AuRh2Y2 in P4/mbm by ML-DFT-r2SCAN -> DOS(E_F) (with SOC) 0.533 per eV per atom
UCuRbTe3 in P2_1/m by ML-r2SCAN+rVV10 -> DOS(E_F) (with SOC) 0.310 per eV per atom